Output of a DFT surrogate for materials that may not exist (not first-principles results).

orthorhombic BaB2Se6(001) on cubic SrS(100) by ML-r²SCAN+rVV10 with HSE06 band edges → valence band lineup (BaB2Se6 measured from SrS) -0.60 eV
cubic AlAs(110) on cubic MnSe(100) by ML-r²SCAN+rVV10 with HSE06 band edges → valence band lineup (AlAs measured from MnSe) 0.08 eV